ML estimates (not simulated directly)

ML-r²SCAN+rVV10 with HSE06 band edges run on Cr(110) on a NaF(110) substrate finished: n-type Schottky barrier = 2.31 eV
ML-r²SCAN+rVV10 run on (OF2)(SF6) (space group P1, No. 1) finished: electron band mass = 9.1 m_e
ML-r²SCAN+rVV10 with HSE06 band edges run on monolayer MoSe2 on Td-MoTe2 (remark: this method failed a lab check) finished: n-type Schottky barrier = 0.94 eV
ML-r2SCAN run on largely disordered Mo3Sr electrode on amorphous ZrO2 (remark: a learned potential made the glass) finished: unrelaxed W_sep = 3.64 J/m^2
ML-r²SCAN+rVV10 run on Ba5(PO4)3F (space group P63/m, No. 176) finished: predicted bandgap = 5.89 eV
ML-r2SCAN run on (114)-oriented Ca2Pt2Ga surface (space group Immm, No. 71) finished: E_vac − EF = 3.22 eV
ML-HSE06 on a learned potential's paths run on BiSbSe3 (space group P2/m, No. 10), Se_i diffusion, path: the easiest finished: diffusion barrier = 0.41 eV
ML-r²SCAN+rVV10 run on CuZn(110) on a MoC(10−11) substrate (remark: this method failed a lab check) finished: ideal work of separation (W_sep) = 2.96 J/m^2
ML-r²SCAN+rVV10 run on ZrRuTe (space group F-43m), (111) surface finished: ionization energy = 4.19 eV
ML-r2SCAN run on amorphous Ta-doped SiO2 (10 cation % Ta) (remark: a learned potential made the glass) finished: dielectric constant κ (static) = 4.46
ML-r²SCAN with HSE06's shift run on amorphous Si33.2La4.1O43.3N19.4 (remark: a learned potential made the glass; this method failed a lab check) finished: predicted Eg (Tauc) = 5.30 eV
ML-r²SCAN with HSE06 band edges run on Ca4Se3S9 (space group Aea2), I on S's site (remark: further charges may be stable) finished: charge-state transition level (+/0) referenced to the VBM = 0.81 eV